Estimates for ideal, clean interfaces

At the ML-r2SCAN+rVV10 level, hexagonal Ti₂AlC(0001)/hexagonal YSi₂(112̄0) shows a work of separation of 3.21 J/m².
According to ML-r2SCAN+rVV10, hexagonal Ti(101̄0)/grossite CaAl₄O₇(100) (remark: this method failed a lab check: work of separation) has a work of separation of 1.88 J/m².
According to ML-r2SCAN+rVV10, antiperovskite Ti₃AlC(111)/α-Al(110) has a work of separation of 3.04 J/m².
According to ML-r2SCAN+rVV10, Fm-3m ZrN(100) on Pm-3n V3Sb(100) has a work of separation of 2.94 J/m².